Estimates, from a fitted model

compound | ML-estimated energy gap [electronvolts]
tetragonal AsK₀.₂Li₀.₈O₃ (P4mm, no. 99) = 4.75
aluminum niobium telluride (AlNbTe₂) = 0.77
cubic vanadium zirconium hafnium fluoride (VZr₀.₉Hf₀.₁F₆.₅) (Pm-3m, no. 221) = 2.96
Cu₁.₈₅Si₀.₁₉₈Zn₀.₄₆₂Cd₀.₄₄SnO₄.₁ = 1.85
Al0.9Ga0.1As = 2.25
Ag₂TeO₄ = 2.08
Cu2.03Zn1.04Ge0.66Si0.217Sn0.093Se4 = 1.42
silver mercury sulfide (Ag₂Hg₃S₄) = 1.78
zirconium tin selenide (Zr₀.₀₅Sn₀.₉₅Se) = 0.82
titanium nickel manganese oxide (TiNi₀.₁Mn₀.₉O₃) = 2.31
MoSe0.22O1.78 = 1.17
neodymium yttrium sulfide (Nd₄Y₁₁S₂₂) = 2.35
ZnAg₂SnTe₁.₆S₂.₄ = 1.30
potassium tantalum niobium sulfide (K₆Ta₂.₂₅Nb₁.₇₅S₂₅) = 1.98
NiBiO₂Br = 2.27
CoGeSe3 = 1.30
NaCdSb = 0.50
TlBiS1.25Se0.75 = 0.26
ordered Zn₀.₅Hg₀.₅Te = 0.66
RbNd₂.₃₄Y₀.₆₆SiS₇ = 2.85
Zn0.98K0.02O (P63mc) = 3.25
PbTe0.5Se0.2625As0.0875S0.15 = 0.35
silver strontium aluminum fluoride (AgSrAlF₆) = 5.81
H₉RhI₃N₃ = 1.93
Cu₀.₈₅Ni₀.₁₅CaRu₃O₈ = 0.33
Zn₃Se₃O₁₀ = 4.75
K0.25Cs0.75F = 9.71
KYO2 = 6.05
monoclinic sodium indium gallium sulfide (Na₃In₀.₇₅Ga₀.₂₅S₃) (C2/c, no. 15) = 3.13
BaSiP₅ = 2.00
PH₁₂Ba₄Br = 3.20
sodium zinc sulfide (Na₂ZnS₂) = 3.56